# Approximate values from a learned model for materials that may not exist (not first-principles results)

According to ML-DFT (r2SCAN), Pb3W on amorphous Al2O3 with 4.5 O/nm² between them (remark: a learned potential made the glass; this method failed a lab check) has an effective metal work function of 4.6 eV.

At the ML-DFT (r2SCAN) level, crystalline Zr3MoN4 on amorphous SiO2 (remark: a learned potential made the glass; this method failed a lab check) shows an effective metal work function of 3.2 eV.

At the ML-DFT (r2SCAN) level, a-Al2O3 with an Al3Be overlayer (remark: a learned potential made the glass; this method failed a lab check) shows an effective metal work function of 3.6 eV.

At the ML-DFT (r2SCAN) level, a-HfO2 with a crystalline Ta3Zr overlayer (remark: a learned potential made the glass; this method failed a lab check) shows an effective metal work function of 3.7 eV.

At the ML-DFT (r2SCAN) level, a-Al2O3 with an Y overlayer (remark: a learned potential made the glass; this method failed a lab check) shows an effective metal work function of 3.4 eV.

According to ML-DFT (r2SCAN), a-Al2O3 with an In3Ni overlayer, with 4.5 O/nm² at the interface (remark: a learned potential made the glass; this method failed a lab check) has an effective metal work function of 4.9 eV.

At the ML-DFT (r2SCAN) level, SnSi on amorphous ZrO2 (remark: a learned potential made the glass; this method failed a lab check) shows an effective metal work function of 4.0 eV.

At the ML-DFT (r2SCAN) level, a-Al2O3 with a largely disordered CaCr overlayer (remark: a learned potential made the glass; this method failed a lab check) shows an effective metal work function of 3.2 eV.

According to ML-DFT (r2SCAN), a-SiO2 with a SiTa overlayer (remark: a learned potential made the glass; this method failed a lab check) has an effective metal work function of 4.3 eV.

At the ML-DFT (r2SCAN) level, a-HfO2 with a Bi3Ta overlayer (remark: a learned potential made the glass; this method failed a lab check) shows an effective metal work function of 4.3 eV.

According to ML-DFT (r2SCAN), a-Al2O3 with a Nb3Cd overlayer (remark: a learned potential made the glass; this method failed a lab check) has an effective metal work function of 3.9 eV.

According to ML-DFT (r2SCAN), a-HfO2 with a crystalline Hf3YN4 overlayer, with 4.5 O/nm² at the interface (remark: a learned potential made the glass; this method failed a lab check) has an effective metal work function of 3.8 eV.